Estimates for ideal, clean interfaces

estimated r2SCAN+rVV10 predicts that a La (001) coating on AlN (10−10) (remark: this method failed its lab check) has an interfacial work of separation of 2.15 J m⁻².
estimated r2SCAN+rVV10 predicts that Ba(110) on MgCO3(10−14) (calcite structure) (remark: this method failed a lab check: a work of adhesion's change between two substrates) has an interfacial work of separation of 0.69 J m⁻².
estimated r2SCAN+rVV10 predicts that a film of monoclinic Ag2SiS3 (10-1) on rhombohedral Sr2NBr (0001) has an interfacial work of separation of 0.33 J m⁻².
estimated r2SCAN+rVV10 gives Pna21 BiInO3(100) on P-4m2 InGaP2(100) [zincblende (110)] an interfacial work of separation of 1.36 J m⁻².
estimated r2SCAN+rVV10 gives a film of monoclinic Ni5Ge3 (100) on cubic ThP (100) an interfacial work of separation of 2.63 J m⁻².
estimated r2SCAN+rVV10 predicts that a film of hexagonal Pt2Ge (11-21) on orthorhombic ScAlN2 (100) [wurtzite (11-20)] (remark: this method failed a lab check: work of separation) has an interfacial work of separation of 2.1 J m⁻².
estimated r2SCAN+rVV10 predicts that a film of orthorhombic Ti2Se (100) on hexagonal CaIn2P2 (0001) (remark: this method failed a lab check: work of separation) has an interfacial work of separation of 2.02 J m⁻².
estimated r2SCAN+rVV10 gives P63/mmc Mg(0001) on I4/mmm TiH2(101) an interfacial work of separation of 1.77 J m⁻².
estimated r2SCAN+rVV10 gives a film of cubic VIr3 (100) on cubic RbMnF3 (100) (remark: this method failed a lab check: work of separation) an interfacial work of separation of 1.6 J m⁻².
estimated r2SCAN+rVV10 predicts that a film of cubic LaRu2 (100) on cubic Fe (110) has an interfacial work of separation of 3.58 J m⁻².
estimated r2SCAN+rVV10 gives a film of cubic VTc (100) on orthorhombic SrZrO3 (010) (remark: this method failed a lab check: work of separation) an interfacial work of separation of 3.15 J m⁻².
estimated r2SCAN+rVV10 predicts that a film of hexagonal Ti3Al (10-10) on orthorhombic KAuO2 (010) (remark: this method failed a lab check: work of separation) has an interfacial work of separation of 0.45 J m⁻².